Estimates, from a fitted model

# ML-estimated maximum zone-centre phonon frequency [cm⁻¹]; ML-estimated Debye temperature [kelvin]; ML-estimated total thermal conductivity [W m⁻¹ K⁻¹]
Bi2Sb5F21 | 562 220 0.71
Mg3Zr3W2O15 | 862 510 3.5
In4Ga11As15 | 262 310 10
ZrNiAs | 285 360 8
Sr4Y2Si3NiO14 | 976 500 2.2
Sr1.94Ag0.06Fe0.74Ni0.25Te0.9O6 (space group C2/m) | 760 420 2.9
LaCo0.8Fe0.2O3 | 678 420 3.3
Cs2KMnC6S6 | 1487 180 1.3